Approximate values from a learned model for materials that may not exist (not first-principles results).

compound & space group & theory & result \\
\hline
FrRbFe$_2$F$_8$ & No. 146 & ML-r2SCAN+U & predicted V(dE_g/dV) 0.37 eV \\
BiMn$_2$O$_2$(AsO$_4$) & No. 62 & ML-r2SCAN+U & phonon free energy at 100 K 59.6 meV atom⁻¹ \\